Compound & Symmetry & Functional & Result \\
\hline
CaRu2Al2B & P4/mmm & ML-r2SCAN & unscreened plasma frequency 3.88 eV \\
tetragonal YPdAs2 & P4/nmm, #129 & ML-r2SCAN & unscreened plasma frequency 4.47 eV \\
cubic Sc3Au4Zn2 & Pm-3n, #223 & ML-r2SCAN & unscreened plasma frequency 3.84 eV \\
DyCo2Si2 & I4/mmm & ML-r2SCAN & unscreened plasma frequency 4.03 eV \\
monoclinic CuScTe2 & P2/m, #10 & ML-r2SCAN+rVV10, from the Fermi surface & average plasma frequency ω_p 0.73 eV \\
tetragonal AlHf4N5 & I4/m, #87 & ML-r2SCAN & unscreened plasma frequency 6.69 eV \\
MnV6ZnFe2Pt4 & C2/c & ML-r2SCAN, from the Fermi surface & average plasma frequency ω_p 2.53 eV \\
trigonal CoPd3Si8 & P3_1, #144 & ML-r2SCAN & unscreened plasma frequency 3.48 eV \\
tetragonal Mg4PdIn3 & P4/mmm, #123 & ML-r2SCAN & unscreened plasma frequency 7.72 eV \\
La10Be2Sb4Te7 & Amm2 & ML-r2SCAN+rVV10 & unscreened plasma frequency 2.29 eV \\
cubic K4Pu3ZrS8 & Pm-3m, #221 & ML-r2SCAN & unscreened plasma frequency 0.75 eV \\
Ca3Ge2 & P4/mbm & ML-r2SCAN & unscreened plasma frequency 2.52 eV \\